monoclinic Ca₃SN₄ [P2/c, #13], (010)-oriented surface, from the bulk band edges / ML-DFT (r2SCAN) / ionisation energy 3.02 eV
monoclinic Sr₃Ga₂N₄ [C2/c, #15], (30-1)-oriented surface, from the bulk band edges / ML-hybrid DFT (HSE06) / ionisation energy 3.08 eV
orthorhombic RbMgMnNiF₁₀ [Imma, #74], (103)-oriented surface, from the bulk band edges / ML-r2SCAN+U / ionisation energy 8.77 eV
La3Ce3Se3S2O4 [Pm], (111) surface, from the bulk band edges / ML-DFT (r2SCAN) / ionisation energy 3.31 eV
rhombohedral Na₂CN₂ (disodium cyanamide) [R-3m, #166], (11-23)-oriented surface, from the bulk band edges / ML-hybrid DFT (HSE06) / ionisation energy 4.76 eV
tetragonal KSH (potassium hydrogen sulfide) [I4/m, #87], (110)-oriented surface, from the bulk band edges / ML-hybrid DFT (HSE06) / ionisation energy 5.30 eV
tetragonal CdGa₂SiAs₄ [I-4, #82], (100)-oriented surface, from the bulk band edges / ML-hybrid DFT (HSE06) / ionisation energy 5.25 eV
tetragonal SrC₂ (strontium carbide) [I4/mmm, #139], (310)-oriented surface, from the bulk band edges / ML-DFT (r2SCAN) / ionisation energy 5.05 eV